Output of a DFT surrogate for possibly hypothetical materials.

When Ti2CCl2/single-layer PtTe2 is calculated with ML-r2SCAN+rVV10 with HSE06 band edges (remark: this method failed a lab check), the electron barrier is 0.76 eV.

When Mg(0001)/single-layer PbI2 is calculated with ML-r2SCAN+rVV10 with HSE06 band edges (remark: this method failed a lab check), the electron barrier is -0.28 eV.

We ran ML-r2SCAN+rVV10 with HSE06 band edges on In(101)/single-layer InSe (remark: this method failed a lab check) and found that its electron barrier is 0.11 eV.

We ran ML-r2SCAN+rVV10 with HSE06 band edges on Au(110)/single-layer Bi2Te3 (remark: this method failed a lab check) and found that its electron barrier is -0.67 eV.

We ran ML-r2SCAN+rVV10 with HSE06 band edges on Zn(0001)/single-layer WSi2N4 (remark: this method failed a lab check) and found that its electron barrier is 0.96 eV.

We ran ML-r2SCAN+rVV10 with HSE06 band edges on monolayer MoTe2 on TiS2 (remark: this method failed a lab check) and found that its electron barrier is 1.42 eV.

When As(0001)/single-layer BiOBr is calculated with ML-r2SCAN+rVV10 with HSE06 band edges (remark: this method failed a lab check), the electron barrier is -0.14 eV.

When HfN(100)/single-layer TiS3 is calculated with ML-r2SCAN+rVV10 with HSE06 band edges (remark: this method failed a lab check), the electron barrier is 0.07 eV.